Estimates for ideal, clean interfaces

[estimated r²SCAN+rVV10] P4/nmm LaOF(100)/R-3m NaScO2(10-14): work of separation (WoS) = 0.69 J/m²
[estimated r²SCAN+rVV10] Pm-3m MgAg(100)/Cmcm VB(111): work of separation (WoS) = 2.53 J/m²